* bcc elemental bismuth, dilute solid solution of cobalt: ML-r2SCAN heat of solution from its element 1.63 eV
* glassy SiO2–Al2O3–MgO (87.5 mol% SiO2, 4.2 mol% Al2O3, 8.3 mol% MgO): ML-r2SCAN (remark: a learned potential made the glass) formation energy -2.92 eV/atom
* tungsten sulfide selenide (P-3m1), vacancy on the S sublattice: ML-DD-RSH-CAM (remark: further charges may be stable) transition level above valence band (0/-1) 1.10 eV
* LiMg4S4Cl (C2): ML-G0W0 with spin-orbit coupling estimated band gap 5.65 eV
* Fm-3m KI(110) on R-3m CaGa2As2(10-14): ML-r2SCAN+rVV10 with HSE06 band edges valence offset (film less substrate) -3.70 eV
* film of PtCoO2 on ZnO (000-1): ML-r2SCAN interface energy -0.11 J/m²
* ordered CaCd0.75Zn0.25Hf2O6(001) slab (P-1): an ML model of the study of adsorption in HSE06 (starting from r2SCAN+rVV10's structures) adsorption energy of S by HSE06 1.25 eV
* glassy B0.65Ca0.23Si0.12O0.85N0.4: ML-r2SCAN+rVV10 (remark: a learned potential made the glass) Young's modulus 69 GPa
* GaPO4 (10-12) (P3_121)/Si (110) (Fd-3m) junction, lattice match 2: ML-r2SCAN+rVV10 with HSE06 band edges valence offset (film less substrate) -4.00 eV
* FeCo (110) (Pm-3m) on a BaGeF6 (11-20) (R-3m) substrate: ML-r2SCAN+rVV10 with HSE06 band edges (remark: this method failed a lab check) electron barrier 2.05 eV
* glassy HfO2–ZrO2–BaO (53 mol% HfO2, 44 mol% ZrO2, 3 mol% BaO): ML-r2SCAN+rVV10 (remark: a learned potential made the glass) formation energy -3.70 eV/atom
* gallia(01-12) slab (R-3c), from the bulk band edges: ML-HSE06 ionization energy 7.95 eV
* F-43m GaN(110) on Fm-3m NaI(100), fit 3: ML-r2SCAN+rVV10 (remark: this method failed a lab check) work of separation 0.49 J/m²
* face-centered cubic metallic rhodium, dilute solid solution of antimony: ML-r2SCAN heat of solution from its element -0.50 eV
* KRb3Zn4P4 (P-6m2): ML-r2SCAN and r2SCAN+rVV10 static dielectric constant 11.1
* orthorhombic La2TiO5(100) slab, from the bulk band edges: ML-r2SCAN ionization energy 5.78 eV
* SnF4 (001) (I4/mmm)/PbHfO3 (001) (Pbam) junction: ML-r2SCAN+rVV10 with HSE06 band edges valence offset (film less substrate) -4.97 eV
* Fr4KI5 (I4/m): ML-r2SCAN+rVV10 mean electron effective mass 0.32 m_e
* glassy SiO2–K2O–P2O5–Na2O (70.1 mol% SiO2, 18.8 mol% K2O, 7.1 mol% P2O5, 3.9 mol% Na2O): ML-r2SCAN+rVV10 (remark: a learned potential made the glass) density 2.29 g/cm³
* Ti2NbGe6 (C222): ML-PBEsol shear modulus 111 GPa
* lanthanum yttrium lutetium carbide (La2YLuC3) (I2_13), (211) face: ML-r2SCAN surface energy 1.15 J/m2
* niobium carbide (Nb5C4) (I4/m): ML-r2SCAN shear modulus 156 GPa
* Sr3V2O8 (01-12) (R-3m)/ScB2 (10-11) (P6/mmm) interface: ML-r2SCAN+rVV10 (remark: this method failed a lab check) work of separation 1.47 J/m²
* La2CaGePd (P4/mmm): ML-r2SCAN plasma frequency 3.11 eV
* hafnium metal(0001) slab (P6_3/mmc): ML-r2SCAN+D4 surface energy 2.01 J/m2
* Ag2InAlTe4 (I-4), Sn on In's site: ML-r2SCAN+rVV10 with HSE06 band edges (remark: further charges may be stable) transition level above valence band (0/-1) 1.24 eV
* TbCOB (Cm): ML-HSE06 electronic permittivity 2.87
* In0.75Al0.25As0.75Sb0.25/Al0.875In0.125Sb heterojunction, strained to InAs (001): ML-HSE06 + SOC (remark: this method failed a lab check) hole barrier from the first layer into the second -0.21 eV
* TaTi3 (Fm-3m), (311) surface: ML-LDA work function 3.91 eV
* intermetallic Nb5Mn4Au (P4/mmm), pair of Au_Mn and Mn_Au antisite defects, charge: 0: ML-r2SCAN energy to exchange two nearby atoms 0.05 eV
* Cu (111) in contact with TiSi2 (001) (C54 type): ML-r2SCAN+rVV10 (remark: this method failed a lab check) work of separation 3.19 J/m²
* NaBiTe2 (Fd-3m): ML-r2SCAN shear modulus 19.1 GPa